## beta-diindium trisulfide, nitrogen substituting for sulfur (NS)
ML-HSE06 results
remark: further charges may be stable
ε(−1/0) − E_v: 0.48 eV

## Hf7ThO16 (P-1), Nb on Hf's site
ML-HSE06 results
remark: further charges may be stable
ε(−1/0) − E_v: 4.28 eV

## Ca2Sn (Pnma), interstitial H
ML-r2SCAN with HSE06 band edges results
remark: further charges may be stable
ε(−1/0) − E_v: 0.03 eV

## Dy2O3 (Ia-3), Ca on Dy's site
ML-r2SCAN with HSE06 band edges results
remark: further charges may be stable; 4f levels left out
ε(−1/0) − E_v: 0.90 eV

## Li₂O₂ (dilithium peroxide) (No. 12), carbon substituting for oxygen (CO)
ML-HSE06 results
remark: further charges may be stable
ε(−1/0) − E_v: 4.19 eV

## orthorhombic BaCu₂Se₂, potassium substituting for barium (KBa)
ML-r2SCAN with HSE06 band edges results
remark: further charges may be stable
ε(−1/0) − E_v: 0.02 eV

## MoSi₂P₄ (No. 160), carbon substituting for phosphorus (CP)
ML-DD-RSH-CAM results
remark: further charges may be stable
ε(−1/0) − E_v: 0.26 eV

## ZnSiN₂ (zinc silicon nitride) (No. 29), nitrogen on the zinc site (NZn)
ML-HSE06 results
remark: further charges may be stable
ε(−1/0) − E_v: 2.26 eV

## HfS₂ (hafnium(IV) sulfide) (No. 194), iron substituting for hafnium (FeHf)
ML-HSE06 results
remark: further charges may be stable
ε(−1/0) − E_v: 0.37 eV

## LuY3O6 (C2), In on Y's site
ML-DD-RSH-CAM results
remark: further charges may be stable
ε(−1/0) − E_v: 5.84 eV

## Sn3SiO8 (P3221), F on O's site
ML-HSE06 results
remark: further charges may be stable
ε(−1/0) − E_v: 3.40 eV

## Ba2SrAs4 (Fdd2), C on As's site
ML-r2SCAN+rVV10 with HSE06 band edges results
remark: further charges may be stable
ε(−1/0) − E_v: 1.08 eV

## In₂MoO₆ (No. 136), tin substituting for indium (SnIn)
ML-HSE06 results
remark: further charges may be stable
ε(−1/0) − E_v: 2.60 eV

## Sb₂GeO₅ (No. 36), germanium vacancy (VGe)
ML-HSE06 results
remark: further charges may be stable
ε(−1/0) − E_v: 1.34 eV

## CdInSbTe (No. 160), nitrogen substituting for tellurium (NTe)
ML-HSE06 results
remark: further charges may be stable
ε(−1/0) − E_v: 0.02 eV

## BaSi₆ON₈ (No. 44), rubidium substituting for barium (RbBa)
ML-r2SCAN with HSE06 band edges results
remark: further charges may be stable
ε(−1/0) − E_v: 1.09 eV

## ZnGeP2 (I-42d), Ge on P's site
ML-DD-RSH-CAM results
remark: further charges may be stable
ε(−1/0) − E_v: 0.64 eV

## Zn₃ZrS₅ (No. 12), sulfur on the zirconium site (SZr)
ML-HSE06 results
remark: further charges may be stable
ε(−1/0) − E_v: 1.23 eV

## C₁₀H₁₉Br₂N₃ (No. 4), carbon on the nitrogen site (CN)
ML-r2SCAN+rVV10 with HSE06 band edges results
remark: further charges may be stable
ε(−1/0) − E_v: 2.66 eV

## double perovskite barium indium niobate, tungsten substituting for niobium (WNb)
ML-r2SCAN with HSE06 band edges results
remark: further charges may be stable
ε(−1/0) − E_v: 4.45 eV

## Na18Mn3SiS14 (P63mc), Mn vacancy
ML-HSE06 results
remark: further charges may be stable
ε(−1/0) − E_v: 1.08 eV

## wurtzite-stannite Cu₂CdSiS₄, platinum substituting for copper (PtCu)
ML-r2SCAN with HSE06 band edges results
remark: further charges may be stable
ε(−1/0) − E_v: 1.37 eV

## BaSrZn₂O₂Te₂ (No. 143), tellurium vacancy (VTe)
ML-r2SCAN with HSE06 band edges results
remark: further charges may be stable
ε(−1/0) − E_v: 2.48 eV

## Li₃CaCuS₃ (No. 160), calcium vacancy (VCa)
ML-r2SCAN with HSE06 band edges results
remark: further charges may be stable
ε(−1/0) − E_v: 0.32 eV